A fitted model's guesses.

[ML-DFT-r2SCAN] Cs6BeSiAg2Te8Se2 (space group Cc), (010) surface: surface energy γ = 0.2 J m-2
[ML-DFT-r2SCAN] Be3GePN5 (space group P-4), (112) surface: surface energy γ = 2.8 J m-2
[ML-r2SCAN+rVV10] InSiI₂(001) (space group Pmma): surface energy γ = 0.1 J m-2
[ML-r2SCAN+rVV10] Zn₂MgTe₃(010) (space group Cc): surface energy γ = 0.4 J m-2